ML estimates for real and hypothetical materials.

| Compound | Space group | Method | Universal anisotropy index A^U |
|---|---|---|---|
| La3CaZn2 | P4mm | ML-r2SCAN | 0.42 |
| orthorhombic TiPoO₄ | Pnna | ML-r2SCAN | 0.77 |
| orthorhombic RbH₂₅C₂₀N₄O₄ | Pmn2₁ | ML-r2SCAN+rVV10 | 1.78 |
| orthorhombic SrTeGe₂ | Pmc2₁ | ML-r2SCAN | 0.70 |
| orthorhombic Nb₂Fe₂Al | Cmmm | ML-r2SCAN | 0.70 |
| trigonal PtCrCaO₆ | P3̄1c | ML-r2SCAN | 1.10 |
| monoclinic Sc₂SeS₂ | C2/m | ML-r2SCAN+rVV10 | 0.36 |
| C10Li12O4Se | P21 | ML-r2SCAN+rVV10 | 0.45 |
| hexagonal LaSm₃Al₈B₂₄ | P6/mmm | ML-r2SCAN | 1.18 |
| triclinic C₁₅H₁₃BrN₂ | P1̄ | ML-r2SCAN+rVV10 | 4.6 |
| orthorhombic yttrium orthosilicate (Y₂SiO₅) | Cmmm | ML-r2SCAN | 0.94 |
| MgHfNiIr | F-43m | ML-r2SCAN | 2.45 |
| orthorhombic Sc₁₂Al₃Te₁₂IrRh₄ | Cmmm | ML-r2SCAN+rVV10 | 0.269 |
| tetragonal ZrN₅P | P4/mmm | ML-r2SCAN | 2.37 |
| hexagonal BaWSb | P6̄m2 | ML-r2SCAN+rVV10 | 0.84 |
| tetragonal Mn₂PO₄ | I4₁/amd | ML-r2SCAN+U | 0.63 |